Surrogate-model predictions

ML-estimated r2SCAN+rVV10 predicts that I41md NbP(001) on Fd-3m LiGa(110) has a work of separation W_sep of 2.73 J m-2.

ML-estimated r2SCAN+rVV10 gives P-3m1 Ni2In3(10-10) on P63/mmc PdTe(10-10) a work of separation W_sep of 1.69 J m-2.

ML-estimated r2SCAN+rVV10 gives NbRu (111) on top of gallium arsenide (110) (remark: this method failed a lab check: work of separation) a work of separation W_sep of 2.76 J m-2.

ML-estimated r2SCAN+rVV10 predicts that rhodium (111) on top of zirconium pentatelluride (010) has a work of separation W_sep of 1.39 J m-2.

ML-estimated r2SCAN+rVV10 gives Ru5Si3 (010) on top of rubidium tetrafluoroaluminate (100) (remark: this method failed a lab check: work of separation) a work of separation W_sep of 0.53 J m-2.

ML-estimated r2SCAN+rVV10 gives scandium trialuminide (100) on top of lanthanum fluorosulfide (001) (remark: this method failed a lab check: work of separation) a work of separation W_sep of 1.45 J m-2.

ML-estimated r2SCAN+rVV10 predicts that Ge2ON2 (010) on top of neodymium aluminate (0001) has a work of separation W_sep of 2.26 J m-2.

ML-estimated r2SCAN+rVV10 gives yttrium disilicate (110) on top of RbO (011) a work of separation W_sep of 0.57 J m-2.

ML-estimated r2SCAN+rVV10 predicts that P63/m Nb3Te4(10-10) on I4/m Nb5Te4(110) has a work of separation W_sep of 0.81 J m-2.

ML-estimated r2SCAN+rVV10 gives Cmcm TaB(111) on Pbca ZnAs(010) (remark: this method failed a lab check: work of separation) a work of separation W_sep of 2.41 J m-2.

ML-estimated r2SCAN+rVV10 gives tin (101) on top of zirconium monosilicide (010) a work of separation W_sep of 1.57 J m-2.

ML-estimated r2SCAN+rVV10 predicts that scandium diboride (0001) on top of sodium fluoride (100) (remark: this method failed a lab check: work of separation) has a work of separation W_sep of 0.42 J m-2.